A fitted model's guesses for known or invented materials (not calculations):

Zn3UO6 in R3 / ML-HSE06 / electronic permittivity 4.38
ordered Cd0.8Zn0.2O in I4 / ML-HSE06 / electronic permittivity 5.02
mercury hafnium oxide Hg2HfO4 in Pbam / ML-HSE06 / electronic permittivity 5.00
silver gold selenide Ag3AuSe2 in R32 / ML-r2SCAN / electronic permittivity 10.0
Ca4Mg11In6Se18S6 in P1 / ML-r²SCAN and r²SCAN+rVV10 / electronic permittivity 4.74
Y(SO4)(OH) (yttrium hydroxide sulfate) in P2_1/c / ML-HSE06 / electronic permittivity 2.85
TlTa4Sb11O32 in P1 / ML-r2SCAN / electronic permittivity 5.09
Ca3Al5Ge2Sb3S5 in P2_12_12 / ML-HSEsol / electronic permittivity 7.96